Estimated by a model fitted to DFT

With surrogate r²SCAN+rVV10, we obtain for Fm-3m Rb2TeCl6(110) on a R-3m Sr2NI(0001) substrate a work of separation of 0.38 J/m^2.
Calculations on R-3m Bi(0001) on an I41md TaAs(103) substrate with surrogate r²SCAN+rVV10 yield a work of separation of 0.67 J/m^2.
Calculations on P4/mmm NbIr(110) on a Pmmn Cu3Al(100) substrate with surrogate r²SCAN+rVV10 yield a work of separation of 3.91 J/m^2.
Calculations on P63/mmc Ti(0001) on a Pnma ZrPtGe(100) substrate with surrogate r²SCAN+rVV10 yield a work of separation of 4.2 J/m^2.
Calculations on Fd-3m TiW(100) [bcc (100)] on a P-6m2 WC(10-10) substrate with surrogate r²SCAN+rVV10 yield a work of separation of 5.27 J/m^2.
Calculations on P-3m1 ZrTe2(0001) on a P2/c ZnWO4(010) substrate with surrogate r²SCAN+rVV10 (remark: this method failed a lab check: work of separation) yield a work of separation of 0.32 J/m^2.
Calculations on R-3m PdCoO2(01-15) on R-3m Ca2PI(0001) with surrogate r²SCAN+rVV10 (remark: this method failed a lab check: work of separation) yield a work of separation of 0.69 J/m^2.
Calculations on Pm-3m YZn(100) on an I4/mmm In(001) substrate with surrogate r²SCAN+rVV10 yield a work of separation of 2.31 J/m^2.
Calculations on P4/mbm YB4(100) on an I4/mmm Mn2Au(110) substrate with surrogate r²SCAN+rVV10 yield a work of separation of 2.14 J/m^2.
With surrogate r²SCAN+rVV10, we obtain for I4mm Pb2ZrTiO6(110) [perovskite (100)] on a C2/c LuNbO4(010) substrate a work of separation of 0.96 J/m^2.
Calculations on Fd-3m YIr2(111) on a Cmcm InBr(010) substrate with surrogate r²SCAN+rVV10 (remark: this method failed a lab check: work of separation) yield a work of separation of 2.14 J/m^2.
With surrogate r²SCAN+rVV10, we obtain for the TaC(110)–Ir(111) interface (remark: this method has passed no lab check, and failed one on pairs that react) a work of separation of 5.15 J/m^2.
With surrogate r²SCAN+rVV10, we obtain for P63/mmc Cd(0001) on a 4H SiC(0001)B substrate (remark: this method failed a lab check: work of separation) a work of separation of 2.11 J/m^2.
With surrogate r²SCAN+rVV10, we obtain for Pm-3n V3Sn(100) on a P6/mmm ScB2(11-20) substrate a work of separation of 4.09 J/m^2.
With surrogate r²SCAN+rVV10, we obtain for P-4m2 Si3Ge(210) [diamond structure (310)] on a P-3m1 CaMg2N2(10-11) substrate a work of separation of 1.88 J/m^2.
With surrogate r²SCAN+rVV10, we obtain for Fm-3m LaBi(100) on Fm-3m Ag(100) a work of separation of 1.34 J/m^2.
Calculations on Pmn21 WTe2(001) on Pm-3m HoTl(100) with surrogate r²SCAN+rVV10 yield a work of separation of 1.58 J/m^2.
Calculations on Pb(001) on Mo2N(001) (anti-anatase structure) with surrogate r²SCAN+rVV10 (remark: this method has passed no lab check, and failed one on pairs that react) yield a work of separation of 1.7 J/m^2.
Calculations on Pnma TiSi(110) on a C2/m Ni3Sn4(20-1) substrate with surrogate r²SCAN+rVV10 yield a work of separation of 2.57 J/m^2.
Calculations on R32 Ni3S2(10-11) on a F-43m GaAs(100) substrate with surrogate r²SCAN+rVV10 (remark: this method failed a lab check: work of separation) yield a work of separation of 1.28 J/m^2.
With surrogate r²SCAN+rVV10, we obtain for Pd(001) on WO3(−101) (monoclinic tungsten trioxide structure) (remark: this method failed a lab check: a work of adhesion's change between two substrates) a work of separation of 0.65 J/m^2.
With surrogate r²SCAN+rVV10, we obtain for Pm-3m TiTc(110) on a Cmc21 Zn2PN3(100) substrate (remark: this method failed a lab check: work of separation) a work of separation of 2.24 J/m^2.
Calculations on R-3c Fe2O3(0001) on an I-42d SiO2(101) substrate with surrogate r²SCAN+rVV10 yield a work of separation of 2 J/m^2.
With surrogate r²SCAN+rVV10, we obtain for Pm-3m NbIr3(110) on Pnma Ru2Si(001) a work of separation of 5.95 J/m^2.